Surrogate-model predictions

Calculations on Si migration by the interstitial mechanism in ZnS (space group F-43m) (zinc-blende, charge 0) with ML-r2SCAN yield a migration barrier of 0.77 eV.
Calculations on a complex of an As atom occupying a Te site and a N atom occupying a Te site in zinc-blende CdTe with ML-predicted HSE06 yield a binding energy (positive if they attract) (between neutral defects) of 0.79 eV.
Calculations on the P monovacancy adjacent to In on the Ga sublattice in zinc-blende GaP with ML-predicted HSE06 yield a binding energy (attraction positive) for In_Ga(0) + v_P(-3) → In_Ga–v_P(-3) of 0.65 eV.
Calculations on an interstitial Cl atom adjacent to the N-on-C substitution in diamond with ML-predicted HSE06 yield a binding energy of the neutral pair of 3.5 eV.
With ML-predicted HSE06, we obtain for the 0 state of C(i) in HfO2 (space group Pca21) (polar orthorhombic) an energy barrier for diffusion (excluding formation) of 1.48 eV.
Calculations on a complex of a single Cl atom replacing As and substitutional Ga on the As site at nearest-neighbour separation in zinc-blende GaAs (space group F-43m) with ML-HSE06 yield an energy lowering upon pairing, Cl_As(+2) + Ga_As(-1) → Cl_As–Ga_As(+1) of 0.75 eV.
With ML-predicted HSE06, we obtain for Se on O's site next to interstitial Cu in rock-salt MgO a charge-neutral pair binding energy of 0.59 eV.
Calculations on the Ca_Al-Sr_Al complex in α-Al2O3 with estimated HSE06 yield a pair binding energy at total charge -2 of -0.27 eV.